ML estimates for real and hypothetical materials:

[ML-r²SCAN] CaCu5 [P-62m]: absorption of a small sphere in water (700 to 1350 nm) = 3.56 μm²/μm³
[ML-r²SCAN] Sr2InZn [Amm2] (remark: probably metallic, and in good metals electrons carry most of the heat): minimum lattice thermal conductivity = 0.370 W/(m K)
[ML-r²SCAN+rVV10] YCr2As3 [Cmcm]: cohesive energy = 4.20 eV/atom
[ML-r²SCAN] calcium selenite [P21/c]: distance to the next conduction band = 0.03 eV
[ML-r²SCAN] Fe2TeS [P-31m]: size of the spin polarisation at Fermi level = 0.3 %
[ML-r²SCAN] Sr6Co3Sn8Ge4Ir9 [Pc]: elastic constant (C12) = 71 GPa
[ML-r²SCAN] ScCr6Ge6 [Amm2] (remark: probably metallic, and in good metals electrons carry most of the heat): minimum lattice thermal conductivity = 1.15 W/(m K)
[ML-r²SCAN+rVV10] InAlSb2 [P-4m2], neutral In vacancy, In-rich: unrelaxed formation energy = 3.39 eV
[ML-r²SCAN] RaZr(AsO4)2 [C2/m]: Debye temperature = 332 K
[ML-r²SCAN+rVV10] C10H8I2N2Pd [C2/c]: hole mass (along c) = 1.58 m_e
[ML-r²SCAN] Ga9CoAg3Au2 [C2/m]: interband ε2 (2 eV) = 27.9
[ML-r²SCAN] CaSiN2 [Pna21]: minimum lattice thermal conductivity = 1.89 W/(m K)